Task: estimate the ML-r²SCAN result for amorphous S57Sr43 oxide (remark: a learned potential made the glass).
Answer: energy of formation per atom -2.58 eV per atom

Q: What does ML-r2SCAN+D3 give for amorphous Si18Ge15Sb2S65 (remark: a learned potential made the glass)?
A: The energy of formation per atom is -0.46 eV per atom.

Task: estimate the ML-r2SCAN+D3 result for melt-quenched amorphous Ge21Sb9Te70 (at.%) (remark: a learned potential made the glass).
Answer: energy of formation per atom 0.06 eV per atom

Task: estimate the ML-r²SCAN result for amorphous Al54Si39Sr7 oxynitride with 30% N (remark: a learned potential made the glass).
Answer: energy of formation per atom -2.44 eV per atom

Q: What does ML-r²SCAN give for melt-quenched amorphous Si0.68Mg0.21La0.11O0.94N0.53 (remark: a learned potential made the glass)?
A: The energy of formation per atom is -2.30 eV per atom.

Q: What does ML-r²SCAN give for amorphous As36Sr28Y23Ta13 oxide (remark: a learned potential made the glass)?
A: The energy of formation per atom is -2.90 eV per atom.

Q: What does ML-r²SCAN give for amorphous Si65Y23Ti12 oxide (remark: a learned potential made the glass)?
A: The energy of formation per atom is -3.14 eV per atom.

Task: estimate the ML-r²SCAN result for melt-quenched amorphous SiO2–La2O3–Sc2O3 (58.2 mol% SiO2, 25.5 mol% La2O3, 16.3 mol% Sc2O3) (remark: a learned potential made the glass).
Answer: energy of formation per atom -3.43 eV per atom